Estimated by a model fitted to DFT

HfO2 [Pca21], interstitial Ru diffusion, polar orthorhombic, charge +2 / ML-r2SCAN / rate-limiting migration barrier 3.14 eV
4H-SiC, interstitial F next to interstitial Mn / surrogate HSE06 (remark: shallow levels aren't counted) / E_C − ε(+1/0) 1.57 eV
silicon, vanadium in an interstitial position neighboring oxygen in an interstitial position / estimated hybrid DFT (HSE06) (remark: shallow levels aren't counted) / transition level above valence band (+1/0) 1.1 eV